Surrogate-model predictions

When Nb(110) on top of HoAuSn(110) is calculated with ML-estimated r2SCAN+rVV10 (remark: this method failed a lab check: work of separation), the work of separation is 3.2 J/m². When Ti₂O(10-10) on top of Th₃N₄(01-15) is calculated with ML-estimated r2SCAN+rVV10 (remark: this method failed a lab check: work of separation), the work of separation is 2.2 J/m². We ran ML-estimated r2SCAN+rVV10 on Nd₂O₃(0001) on top of CaWO₄(112) and found that its work of separation is 1.2 J/m². We ran ML-estimated r2SCAN+rVV10 on YP(100) on top of RbI(100) (remark: this method failed a lab check: work of separation) and found that its work of separation is 0.3 J/m². We ran ML-estimated r2SCAN+rVV10 on FeSn(10-10) on top of LaB₆(111) and found that its work of separation is 1.6 J/m². When Ca(001) on NbSi2(0001) (C40 structure) is calculated with ML-estimated r2SCAN+rVV10 (remark: this method has passed no lab check, and failed one on pairs that react), the work of separation is 1.9 J/m². We ran ML-estimated r2SCAN+rVV10 on Rh(100) on top of Ti₂N(210) and found that its work of separation is 5.3 J/m². When Y₅Si₃(0001) on top of LaCu₂(0001) is calculated with ML-estimated r2SCAN+rVV10, the work of separation is 2.7 J/m². When Sb₂Te(0001) on top of tetragonal HfO₂(001) is calculated with ML-estimated r2SCAN+rVV10 (remark: this method failed a lab check: work of separation), the work of separation is 0.4 J/m². When AuSn(10-11) on top of Te₂SO₇(010) is calculated with ML-estimated r2SCAN+rVV10 (remark: this method failed a lab check: work of separation), the work of separation is 0.2 J/m². We ran ML-estimated r2SCAN+rVV10 on MgCu₂(100) on top of PbSe(100) (remark: this method failed a lab check: work of separation) and found that its work of separation is 1.2 J/m². When W₂B(001) on top of Fe(110) is calculated with ML-estimated r2SCAN+rVV10, the work of separation is 5.7 J/m².